Surrogate-model predictions for possibly hypothetical materials.

Calculations on the Tl₄SeS₅(11-20) surface [R-3c, No. 167] with ML-r2SCAN yield a VBM depth below vacuum of 4.75 eV.
With ML-r2SCAN, we obtain for the MoCeN₃(1 1 0) surface [C2/c, No. 15] a VBM depth below vacuum of 3.68 eV.
Calculations on the Zr₂InSiN₅(0 1 2) surface [P2₁/m, No. 11] with ML-r2SCAN yield a VBM depth below vacuum of 4.99 eV.
With ML-r2SCAN, we obtain for the Be₃Mg₂Rb₂F₁₂(1 0 0) surface [P2₁3, No. 198] a VBM depth below vacuum of 8.11 eV.
With ML-r2SCAN, we obtain for the (102) surface of LiCd2GaSe4 [I-42m] a VBM depth below vacuum of 6.03 eV.
With ML-r²SCAN+rVV10, we obtain for the TcRe₃Ti₄Rb₄N₁₆(1 1 0) surface [F-43m, No. 216] a VBM depth below vacuum of 4.42 eV.
Calculations on the GaZnON(0 1 0) surface [C2/c, No. 15] with ML-r²SCAN+rVV10 yield a VBM depth below vacuum of 5.77 eV.
Calculations on the (001) surface of SrNdCoNbO6 [C2] with ML-r2SCAN (remark: 4f levels left out) yield a VBM depth below vacuum of 3.23 eV.